Machine-learning estimates, not calculations

We ran estimated HSE06 on a nearest-neighbor pair of a S_Si substitution and a N_C substitution in 3C-SiC (remark: shallow levels aren't counted) and found that its position of the +2/+1 level above the VBM is 0.65 eV.
We ran ML-estimated HSE06 on a single Cl interstitial as a nearest neighbour of a single In atom replacing Zr in monoclinic ZrO2 in P21/c (remark: shallow levels aren't counted) and found that its +2/+1 ionization level above the VBM is 0.6 eV.
We ran estimated HSE06 on Sn occupying one Hf site next to a single Ni interstitial in HfO2 in Pca21 (remark: shallow levels aren't counted) and found that its -3/-4 charge-state transition energy above the VBM is 5.62 eV.
When Fe on Si's site next to interstitial H in alpha-quartz SiO2 in P3221 is calculated with ML-predicted HSE06 (remark: shallow levels aren't counted), the transition level above valence band (0/-2) is 6.39 eV.
When the Li_Ga-Si_N complex in wurtzite GaN is calculated with surrogate HSE06 (remark: shallow levels aren't counted), the transition level above valence band (+5/+4) is 0.23 eV.
When the Be_Al-Ca_Al pair in α-Al2O3 is calculated with estimated HSE06 (remark: shallow levels aren't counted), the position of the -1/-2 level above the VBM is 2.12 eV.
We ran surrogate HSE06 on the Cr_i defect paired with substitutional Ga on the Al site at nearest-neighbour distance in wurtzite AlN in P63mc (remark: shallow levels aren't counted) and found that its transition level above valence band (+1/0) is 3.82 eV.
We ran ML-predicted HSE06 on the nearest-neighbour configuration of interstitial Cu and one Co atom in an interstitial position in silicon (remark: shallow levels aren't counted) and found that its ε(+2/+1) − E_V is 0.55 eV.